Estimates, from a fitted model

For each compound: ML-estimated Debye temperature θ_D [kelvin]; ML-estimated bulk modulus B [GPa]; ML-estimated thermal conductivity [W/(m K)]; ML-estimated Vickers hardness [HV]; ML-estimated formation enthalpy [eV/atom]
Ba<sub>3</sub>Ta<sub>2</sub>CuO<sub>9</sub>, 366 139 2.54 1000 -3.04
NbTlPd<sub>4</sub>, 260 167 21.3 380 -0.34